Ti3W6Co (space group P4/mmm) | ML-DFT (r2SCAN) | imaginary part of the interband dielectric function at 0.5 eV: 92
YSc5Ni4 (space group P4/mmm) | ML-DFT (r2SCAN) | imaginary part of the interband dielectric function at 0.5 eV: 65
Ta3CSb (space group Cmcm) | ML-DFT (r2SCAN) | imaginary part of the interband dielectric function at 0.5 eV: 63
La2BrTaP2O2 (space group P-4m2) | ML-DFT (r2SCAN) | imaginary part of the interband dielectric function at 0.5 eV: 2.5
LaZn2PtGe (space group P4/nmm) | ML-DFT (r2SCAN) | imaginary part of the interband dielectric function at 0.5 eV: 53
Zr2Ge (space group Pnma) | ML-DFT (r2SCAN) | imaginary part of the interband dielectric function at 0.5 eV: 59
MgTa4Zn (space group F-43m) | ML-DFT (r2SCAN) | imaginary part of the interband dielectric function at 0.5 eV: 78
Y2Al2SiGeSeS (space group P2/m) | ML-DFT (r2SCAN) | imaginary part of the interband dielectric function at 0.5 eV: 6
Ba2AuIn4Ge3 (space group P-4m2) | ML-DFT (r2SCAN) | imaginary part of the interband dielectric function at 0.5 eV: 59
Sr9TaGa18Ag3Au2 (space group P4mm) | ML-DFT (r2SCAN) | imaginary part of the interband dielectric function at 0.5 eV: 54
CuMn2S4 (space group Fd-3m) | ML-DFT (r2SCAN) | imaginary part of the interband dielectric function at 0.5 eV: 29
Mg5ZnSn4 (space group P4/mmm) | ML-DFT (r2SCAN) | imaginary part of the interband dielectric function at 0.5 eV: 82